Machine-learning estimates, not calculations

monoclinic HfO2 (P21/c), P on Hf's site next to interstitial vanadium (V, which isn't a vacancy) / ML-predicted hybrid DFT (HSE06) (remark: shallow levels aren't counted) / transition level ε(2+/1+) measured from the VBM 3.49 eV
3C-SiC, complex of a F atom occupying a Si site and Ta substituting for C / estimated HSE06 / binding energy (positive if they attract) (F_Si(0) + Ta_C(+1) → F_Si–Ta_C(+1)) 2.77 eV
α-Al2O3, copper at an aluminum site next to a Be_i interstitial / ML-predicted HSE06 / binding energy (attraction positive) for Cu_Al(0) + Be_i(+2) → Cu_Al–Be_i(+2) 0.73 eV